Neural-network predictions for possibly hypothetical materials.

When WSr3 in Pmm2 is calculated with ML-DFT-r2SCAN, the heat of formation is 0.25 eV atom⁻¹.
We ran ML-DFT-r2SCAN on Ag with Y in solid solution (700 K) and found that its segregation free energy at grain boundaries (ΔF_seg) is -0.39 eV.